Estimated by a model fitted to DFT

Compound  Theory  Remark  Work of separation [J/m2]
Fm-3m Cu(110) on R-3m HgIn(10-14)  ML-r²SCAN+rVV10  -  2.18
P6̄2m palladium silicide (101̄0) on P6₃/mmc Nb₂AlC (0001)  ML-r²SCAN+rVV10  -  4.41
P63/mmc PtSn(10-10) on P4/nmm BiOF(001)  ML-r²SCAN+rVV10  this method failed a lab check: work of separation  0.36
I4₁md niobium arsenide (103) on Pm3̄m YPd₃ (100)  ML-r²SCAN+rVV10  -  2.71
P4₂/mnm iron trigallide (001) on I4/mcm rubidium azide (001)  ML-r²SCAN+rVV10  -  0.54
Pm-3n Cr3Si(100) on P42/mnm IrO2(110)  ML-r²SCAN+rVV10  -  4.16
I-4 Ni3P(110) on Im-3m Cr(100)  ML-r²SCAN+rVV10  -  3.82
P4/mbm Ta3B2(100) on R-3m Y2C(0001)  ML-r²SCAN+rVV10  -  2.96
P6₃/mmc erbium (101̄0) on P4₂/mnm titanium dioxide (101)  ML-r²SCAN+rVV10  this method failed a lab check: work of separation  3.4
Fm3̄m terbium arsenide (100) on I4̄2d cadmium tin phosphide (100)  ML-r²SCAN+rVV10  this method failed a lab check: work of separation  0.69
P6/mmm SrPd₅ (101̄0) on Pm3̄m TmMg (100)  ML-r²SCAN+rVV10  -  4.33
Pnma calcium orthogermanate (100) on Pmn2₁ AgCd₂GaS₄ (110)  ML-r²SCAN+rVV10  -  0.65